Machine-learning estimates, not calculations

Task: estimate the ML-HSE06 result for the nearest-neighbour configuration of a vacancy left by a missing O atom and one Ni atom in place of a host In atom in bixbyite In2O3.
Answer: binding energy (positive if they attract) (Ni_In(0) + v_O(+2) → Ni_In–v_O(+2)) 0.67 eV

Q: What does ML-estimated HSE06 give for Fe in place of one Al atom beside an As atom occupying an O site in alpha-Al2O3 (R-3c)?
A: The fixed-charge binding energy for As_O(+2) + Fe_Al(0) → As_O–Fe_Al(+2) is 1.44 eV.

Task: estimate the ML-predicted HSE06 result for Re on the Si sublattice and C at a site normally held by O side by side in alpha-quartz SiO2 (P3221).
Answer: fixed-charge binding energy (q = +4) -0.89 eV

Q: What does ML-predicted HSE06 give for interstitial Cr next to interstitial Si in diamond cubic Si?
A: The binding energy (positive if they attract) (Cr_i(+1) + Si_i(+1) → Cr_i–Si_i(+2)) is 1.01 eV.